Approximate values: calculated results with some random noise added.

With exchange and correlation described by approximate r²SCAN+rVV10 with HSE06 band edges, the valence band offset of WS2 with respect to TeO2 for a TeO2/WS2 heterobilayer (remark: this method failed a lab check: barrier for holes) is about 0.8 eV.
Estimated valence band offset of PtS2 with respect to PdS2 for a PdS2/PtS2 heterobilayer (remark: this method failed a lab check: barrier for holes) (approximate r²SCAN+rVV10 with HSE06 band edges): -0.68 eV.
In the approximate r²SCAN+rVV10 with HSE06 band edges description of a PtSeS/Mo0.25W0.75Te2 heterobilayer (remark: this method failed a lab check: barrier for holes), the valence band offset of Mo0.25W0.75Te2 with respect to PtSeS is about 1.2 eV.
Our approximate r²SCAN+rVV10 with HSE06 band edges estimate of the valence band offset of GaTe with respect to WSSe for WSSe on GaTe (remark: this method failed a lab check: barrier for holes) is -0.18 eV.
The approximate r²SCAN+rVV10 with HSE06 band edges result for the valence band offset of PdS2 with respect to In2Se3-oct of an In2Se3-oct/PdS2 heterobilayer (remark: this method failed a lab check: barrier for holes) is about 0.42 eV.
We report the approximate r²SCAN+rVV10 with HSE06 band edges valence band offset of MoSi2N4 with respect to SrFI for SrFI on MoSi2N4 (remark: this method failed a lab check: barrier for holes) as 1.18 eV.
Approximate r²SCAN+rVV10 with HSE06 band edges valence band offset of SiH with respect to Mo0.25W0.75S2 for a Mo0.25W0.75S2/SiH heterobilayer (remark: this method failed a lab check: barrier for holes): about 0.04 eV.
Here the valence band offset of PtSe2 with respect to PtTeSe for a PtTeSe/PtSe2 heterobilayer (remark: this method failed a lab check: barrier for holes) is given by approximate r²SCAN+rVV10 with HSE06 band edges as -0.86 eV.
Checked the approximate r²SCAN+rVV10 with HSE06 band edges valence band offset of CdPSe3 with respect to InSe for an InSe/CdPSe3 heterobilayer (remark: this method failed a lab check: barrier for holes) and got 0.6 eV.
The short answer is that the approximate r²SCAN+rVV10 with HSE06 band edges valence band offset of HfSe2 with respect to Sb2Te2Se for Sb2Te2Se on HfSe2 (remark: this method failed a lab check: barrier for holes) is about -0.55 eV.
Within approximate r²SCAN+rVV10 with HSE06 band edges, the valence band offset of MoTe2 with respect to MoSTe for a MoSTe/MoTe2 heterobilayer (remark: this method failed a lab check: barrier for holes) comes to -0.55 eV.
Approximate r²SCAN+rVV10 with HSE06 band edges predicts the valence band offset of In2Se3-oct with respect to BiITe for a BiITe/In2Se3-oct heterobilayer (remark: this method failed a lab check: barrier for holes) to be about -0.76 eV.
Property: valence band offset of HfS2 with respect to PtSeTe; system: a PtSeTe/HfS2 heterobilayer (remark: unreliable, as it has next to no gap; this method failed a lab check: barrier for holes); approximate r²SCAN+rVV10 with HSE06 band edges value: about -1.78 eV.
Turning to a PbFI/MoSTe heterobilayer (remark: this method failed a lab check: barrier for holes), the approximate r²SCAN+rVV10 with HSE06 band edges valence band offset of MoSTe with respect to PbFI amounts to 1.63 eV.
With exchange and correlation described by approximate r²SCAN+rVV10 with HSE06 band edges, the valence band offset of Cu2WS4 with respect to WSe2 for a WSe2/Cu2WS4 heterobilayer (remark: this method failed a lab check: barrier for holes) is -0.75 eV.
